Machine-learning estimates, not calculations

orthorhombic BaPbO₃ (001) on cubic Rb₂Te (110) by ML-estimated r2SCAN+rVV10 => work of separation 1.09 J/m²
C15 YPt₂ (110) on tetragonal WSi₂ (101) by ML-estimated r2SCAN+rVV10 => work of separation 3.44 J/m²
D03 LaMg₃ (100) on cementite-type Cr₃C (011) by ML-estimated r2SCAN+rVV10 => work of separation 2.96 J/m²
tetragonal AgGaS₂ (101) on cubic AlAs (110) by ML-estimated r2SCAN+rVV10 => work of separation 0.79 J/m²
β′-TaRu (101) on tetragonal Ca₄As₂O (001) by ML-estimated r2SCAN+rVV10 (remark: this method failed a lab check: work of separation) => work of separation 1.95 J/m²
Mo(110) on CaF2(110) (fluorite structure) by ML-estimated r2SCAN+rVV10 (remark: this method failed a lab check: a work of adhesion's change between two substrates) => work of separation 0.66 J/m²
cubic PbSe (100) on tetragonal LaOBr (001) by ML-estimated r2SCAN+rVV10 => work of separation 0.44 J/m²
Fm-3m VN(100) on P6/mmm ThNi2(10-11) by ML-estimated r2SCAN+rVV10 => work of separation 2.27 J/m²